Neural-network predictions for known or invented materials (not first-principles results).

Task: estimate the ML-r2SCAN+U+rVV10 result for LiRb2MnBr5 [Cmc21].
Answer: estimated VBM–CBM gap 4.1 eV

Task: estimate the ML-r2SCAN+rVV10 result for amorphous Ge–Te–Se (26 at.% Ge, 42 at.% Te and 32 at.% Se) (remark: a learned potential made the glass).
Answer: density 4.9 g/cc

Q: What does ML-hybrid DFT (HSE06) give for KCrP₂S₇ [C2]?
A: The clamped-ion dielectric permittivity ε(∞) is 4.6.

Q: What does an ML model of the study of adsorption in HSE06+D4 (starting from r2SCAN's structures) give for the (110) surface of ZrPd2Sn [Fm-3m]?
A: The H* adsorption energy ΔE_ads (hybrid DFT, HSE06+D4) is -0.8 eV.

Q: What does ML-DFT (r2SCAN) give for Ga₃Pd₂As₂ (170) [Cmcm]?
A: The electron work function is 4.6 eV.

Task: estimate the ML-DFT (r2SCAN) result for amorphous Al55Si34W11 oxide (remark: a learned potential made the glass).
Answer: estimated band gap (tail states included) 3.4 eV

Q: What does ML-HSE06 + spin-orbit coupling give for a GaSb₀.₄₃₇₅As₀.₅₆₂₅/InP₀.₁₈₇₅As₀.₈₁₂₅ heterostructure, (110) orientation, at the in-plane lattice constant of InP (remark: this method failed a lab check)?
A: The valence band discontinuity ΔEv (positive if higher in the first layer) is 0.3 eV.

Task: estimate the ML-DFT (r2SCAN) result for YGaSe₃ [Pna2₁].
Answer: electron effective mass m* 1.0 m0